Estimated by a model fitted to DFT

Calculations on P42/mnm Bi2MgO6(100) on I41/a SrZnF4(101) with ML-r2SCAN+rVV10 yield an interfacial work of separation of 1.02 J m⁻².
Calculations on a film of TiRe(100) on NbAs(001) with ML-r2SCAN+rVV10 yield an interfacial work of separation of 5.07 J m⁻².